Surrogate-model predictions

Task: estimate the surrogate r2SCAN+rVV10 result for the Ir(110) (Fm-3m)/LaGaO3(001) (Pnma) interface (remark: this method failed a lab check: work of separation).
Answer: ideal work of separation (W_sep) 2.17 J/m2

Task: estimate the surrogate r2SCAN+rVV10 result for the Nb5Ge3(101) (I4/mcm)/TiO(001) (C2/m) interface.
Answer: ideal work of separation (W_sep) 2.66 J/m2

Q: What does surrogate r2SCAN+rVV10 give for the MnAl(001) (P4/mmm)/TaC(100) (Fm-3m) interface?
A: The ideal work of separation (W_sep) is 3.08 J/m2.

Task: estimate the surrogate r2SCAN+rVV10 result for the RuO2(100) (P42/mnm)/BaCl2(001) (Pnma) interface (remark: this method failed a lab check: work of separation).
Answer: ideal work of separation (W_sep) 0.53 J/m2

Task: estimate the surrogate r2SCAN+rVV10 result for the YZn(110) (Pm-3m)/Nb3Al2C(110) (P4132) interface.
Answer: ideal work of separation (W_sep) 3.23 J/m2

Q: What does surrogate r2SCAN+rVV10 give for the Ti2InN(0001) (P63/mmc)/Y3Ge4(001) (Cmcm) interface?
A: The ideal work of separation (W_sep) is 3.48 J/m2.

Task: estimate the surrogate r2SCAN+rVV10 result for the LaPt2(111) (Fd-3m)/TaSi2(0001) (P6422) interface.
Answer: ideal work of separation (W_sep) 3.27 J/m2

Q: What does surrogate r2SCAN+rVV10 give for the SrPd2(100) (Fd-3m)/Pd(100) (Fm-3m) interface?
A: The ideal work of separation (W_sep) is 3.1 J/m2.

Task: estimate the surrogate r2SCAN+rVV10 result for Sb(0001) on TiAl-ended Ti3AlN(001) (antiperovskite structure) (remark: this method has passed no lab check, and failed one on pairs that react).
Answer: separation work 1.64 J/m2

Q: What does surrogate r2SCAN+rVV10 give for the Ba2ZnSb2(011) (Ibam)/BN(110) (F-43m) interface?
A: The ideal work of separation (W_sep) is 0.57 J/m2.

Q: What does surrogate r2SCAN+rVV10 give for Im-3m W(111) on Cmcm CaAg(001)?
A: The ideal work of separation (W_sep) is 2.39 J/m2.

Task: estimate the surrogate r2SCAN+rVV10 result for the Ni3Sn4(100) (C2/m)/CrB(111) (Cmcm) interface.
Answer: ideal work of separation (W_sep) 3.15 J/m2

Task: estimate the surrogate r2SCAN+rVV10 result for I4/mmm Pt2Si(100) on Fd-3m Ge(110) (remark: this method failed a lab check: work of separation).
Answer: ideal work of separation (W_sep) 2.39 J/m2

Q: What does surrogate r2SCAN+rVV10 give for the Mo2GaC(0001) (P63/mmc)/ThRh3(100) (Pm-3m) interface?
A: The ideal work of separation (W_sep) is 5.35 J/m2.

Task: estimate the surrogate r2SCAN+rVV10 result for P213 RhSi(110) on P63/mmc Nb2AlC(0001).
Answer: ideal work of separation (W_sep) 4.37 J/m2

Task: estimate the surrogate r2SCAN+rVV10 result for the Pt3Te4(0001) (R-3m)/CaGeN2(110) (I-42d) interface (remark: this method failed a lab check: work of separation).
Answer: ideal work of separation (W_sep) 0.58 J/m2